Surrogate-model predictions

ML-HSE06 run on Hf0.5Zr0.5O2 in hafnia's polar orthorhombic form, with Hf and Zr in alternate (001) planes, Ta_Hf-Ti_Hf pair (remark: shallow levels aren't counted) finished: ε(-4/-5) referenced to the valence band edge = 5.53 eV
ML-estimated r2SCAN run on InP in F-43m, migration of interstitial He, zinc-blende, charge +2 finished: migration barrier = 1.04 eV
ML-estimated HSE06 run on germanium, Ag on Ge's site next to Al on Ge's site (remark: shallow levels aren't counted) finished: -1/-2 level, VBM-referenced = 0.46 eV
ML-predicted HSE06 run on diamond cubic Si, Na_i defect adjacent to the N interstitial finished: binding energy for N_i(+1) + Na_i(+1) → N_i–Na_i(+2) = 0.16 eV
estimated r2SCAN run on tetragonal SrTiO3, Ni in interstitial configuration with charge 0 finished: activation energy for migration = 1.27 eV
surrogate HSE06 run on β-Ga2O3, gallium atom occupying an oxygen site paired with an extra, interstitial nitrogen atom (remark: shallow levels aren't counted) finished: -1/-2 level, VBM-referenced = 3.92 eV
estimated HSE06 run on alpha-quartz SiO2 in P3221, single H interstitial paired with Li occupying one Si site at nearest-neighbour distance (remark: shallow levels aren't counted) finished: (+2/+1) level measured from the valence band maximum = 0.24 eV
ML-predicted HSE06 run on α-Al2O3, Be_Al-Cu_Al pair (remark: shallow levels aren't counted) finished: +1/0 level, VBM-referenced = 0.9 eV
estimated HSE06 run on rutile GeO2, Zn on the Ge sublattice directly beside Cu occupying one Ge site finished: binding energy (attraction positive) for Cu_Ge(-1) + Zn_Ge(-1) → Cu_Ge–Zn_Ge(-2) = 0.49 eV
ML-HSE06 run on monoclinic HfO2 in P21/c, Ba_Hf-K_i complex (remark: shallow levels aren't counted) finished: location of ε(+1/-1) above the valence band edge = 1.39 eV
ML-HSE06 run on diamond (C), germanium substituting for carbon next to a scandium atom occupying a carbon site (remark: shallow levels aren't counted) finished: 0/-1 level relative to the VBM = 3.52 eV
ML-estimated HSE06 run on 4H-SiC in P63mc, Ti at a site normally held by Si immediately neighbouring interstitial C finished: energy lowering upon pairing, Ti_Si(0) + C_i(0) → Ti_Si–C_i(0) = 1.17 eV
surrogate r2SCAN run on La2O3, interstitially diffusing Br [-1], hexagonal finished: migration enthalpy = 0.92 eV
ML-HSE06 run on monoclinic ZrO2, complex of indium at a zirconium site and tantalum on the zirconium site (remark: shallow levels aren't counted) finished: thermodynamic +1/0 level above the valence band = 0.4 eV
ML-predicted HSE06 run on bromellite (BeO), first-neighbour pair formed by H at an interstitial site and substitutional Ti on the Be site finished: binding energy (positive if they attract) (Ti_Be(+2) + H_i(+1) → Ti_Be–H_i(+3)) = -1.6 eV
surrogate r2SCAN run on GaP in F-43m, cobalt migration by the interstitial mechanism, zinc-blende, charge 0 finished: migration barrier = 0.39 eV
ML-HSE06 run on crystalline InGaZnO4, with Ga and Zn ordered in rows, Al_Zn-Y_In pair finished: binding energy evaluated at mid-gap = 0.05 eV
surrogate HSE06 run on fluorite CaF2, Hf on Ca's site next to N on F's site (remark: shallow levels aren't counted) finished: E(0/-1) − E_VBM = 8.79 eV
ML-predicted HSE06 run on hafnon, HfSiO4, P atom occupying a Hf site next to a N_i interstitial (remark: shallow levels aren't counted) finished: +4/+3 thermodynamic level (from VBM) = 0.73 eV
ML-predicted HSE06 run on zincite (ZnO), complex of magnesium substituting for zinc and an Y_Zn substitution finished: fixed-charge binding energy for Mg_Zn(0) + Y_Zn(+1) → Mg_Zn–Y_Zn(+1) = 0.01 eV
ML-HSE06 run on rutile TiO2 in P42/mnm, nearest-neighbor pair of Ga in place of one Ti atom and C in place of one O atom finished: equilibrium binding energy at the host's own trapped hole's level = 0.8 eV
ML-predicted HSE06 run on BN in F-43m, nearest-neighbor pair of a zinc atom occupying a boron site and aluminum on the boron site finished: binding energy (positive if they attract) (between neutral defects) = 0.03 eV
estimated HSE06 run on zinc-blende GaAs, single Nb atom replacing Ga and a vacancy left by a missing As atom on neighbouring sites finished: binding energy at E_F = the conduction band's bottom = 1.05 eV
ML-HSE06 run on wurtzite GaN in P63mc, B on Ga's site next to interstitial Cl (remark: shallow levels aren't counted) finished: distance of the +1/0 level below the conduction band = 0.86 eV
surrogate HSE06 run on cubic GaSb, tellurium at an antimony site beside magnesium substituting for gallium finished: pair binding energy for a Fermi level at the conduction band's bottom = 0.53 eV
ML-HSE06 run on zinc-blende ZnTe, Cu on Zn's site next to interstitial C (remark: shallow levels aren't counted) finished: -1/-2 ionization level above the VBM = 1.86 eV
surrogate HSE06 run on zinc-blende CdTe in F-43m, Se on Te's site next to interstitial N (remark: shallow levels aren't counted) finished: +1/0 ionization level above the VBM = 0.44 eV
estimated HSE06 run on Y3Al5O12, In interstitial in the +3 charge state, garnet finished: migration energy = 1.11 eV
ML-predicted hybrid DFT (HSE06) run on zincblende Si0.5Ge0.5, defect pair of a vanadium-for-Ge substitution and a F interstitial, ordered alloy phase (remark: shallow levels aren't counted) finished: charge-state transition level (2+/0) under the CBM = 0.96 eV
ML-HSE06 run on cubic Sc2O3, C_O-V_Sc pair (remark: shallow levels aren't counted) finished: transition level above valence band (-1/-3) = 4.39 eV
estimated HSE06 run on zircon-type ZrSiO4, vacancy left by a missing Si atom directly beside a single Lu atom replacing Si finished: binding energy (positive if they attract) (Lu_Si(-1) + v_Si(0) → Lu_Si–v_Si(-1)) = 1.12 eV
ML-HSE06 run on bixbyite Y2O3, Lu atom occupying an Y site next to a N atom at an interstitial site (remark: shallow levels aren't counted) finished: -2/-3 charge-state transition energy above the VBM = 4.39 eV